Neural-network predictions for materials that may not exist (not simulated directly).

Formula	Space group	Case	Method	Result
triclinic Bi₈Mg₅As₃Se₈ (110) surface	P1	-	an ML model of the study of adsorption in HSE06+D4 (starting from r2SCAN's structures)	HSE06-D4 Ead of H 0.0 eV
hexagonal Re₇MnB₁₆ (30-31) surface	P-6m2	-	ML-RPBE	RPBE adsorption energy of O -0.9 eV
orthorhombic NdIrAl (101) surface	Pnma	-	ML-RPBE	RPBE adsorption energy of H -0.5 eV
cubic I₁₆S₇ (111) surface	I-43m	-	an ML model of the study of adsorption in HSE06+D4 (starting from r2SCAN's structures)	HSE06-D4 Ead of H 0.1 eV
orthorhombic Ca₆In₈Ga₆Co₉ (110) surface	C222₁	-	ML-DFT (r2SCAN)	CO adsorption energy (r2SCAN) -2.0 eV
monoclinic AgSeO₃ (101) surface	P2₁/m	-	ML-RPBE	NH₂ adsorption energy using the revised PBE functional of Hammer, Hansen and Nørskov 1.0 eV
CoSn3Sb3	P1	(011) surface	an ML model of the study of adsorption in HSE06+D4 (starting from r2SCAN's structures)	ΔE_ads(CO) at the HSE06-D4 level -1.4 eV
trigonal TiCr₃Si₂C₂ (0001) surface	P3m1	-	ML-DFT (r2SCAN)	OH adsorption energy (r2SCAN) -2.2 eV